Approximate values: calculated results with some random noise added.

The approximate HSE06 energy at the Si site in bulk Si<sub>0.25</sub>Ge<sub>0.75</sub> relative to the main interface site for Ge on (001)-oriented Si<sub>0.25</sub>Ge<sub>0.75</sub> with Tl occupying Ge or Si lattice sites at the interface (1.59 x 10^14 cm^-2) (remark: the alloy is an ordered stand-in) is about 0.12 eV.
Within approximate HSE06, the energy change on moving the impurity from the main interface site to the Al site in the second atomic layer of Al<sub>0.25</sub>Ga<sub>0.75</sub>As for boron substituted for aluminum or gallium at the interface between Al<sub>0.25</sub>Ga<sub>0.75</sub>As and the GaAs(001) substrate (1.56 x 10^14 cm^-2) comes to 0.05 eV.
According to approximate r2SCAN, the E(Si site, 6th atomic layer of Si) − E(main interface site) for Al in place of Ge or Si at the interface of Si0.5Ge0.5 on Si(001) (1.69×10¹⁴ per cm²) (remark: the alloy is an ordered stand-in) equals about 0.28 eV.
The approximate r2SCAN energy on the substitutional site in the interior of Si relative to the main interface site for Sn substituting for Ge or Si at the Ge/Si(110) heterointerface (1.59 x 10^14 cm^-2) is 0.01 eV.
For a system consisting of substitutional Te on Ge or Si sites at the Si<sub>0.75</sub>Ge<sub>0.25</sub>/Si(110) interface (1.19 x 10^14 cm^-2) (remark: the alloy is an ordered stand-in), the approximate HSE06 energy at the Ge site in bulk Si<sub>0.75</sub>Ge<sub>0.25</sub> relative to the main interface site is about 0.00 eV.
If you need the energy change on moving the impurity from the main interface site to the Ga site in the second atomic layer of GaAs for germanium substituted for aluminum or gallium at the interface between AlAs and the GaAs(001) substrate (1.56 x 10^14 cm^-2), approximate r2SCAN gives about 0.0 eV.
If you need the energy of an interstitial in bulk Si relative to the main interface site for Na as an interstitial at the interface of Si0.75Ge0.25 on Si(001) (1.69×10¹⁴ per cm²) (remark: the alloy is an ordered stand-in), approximate r2SCAN gives 0.14 eV.
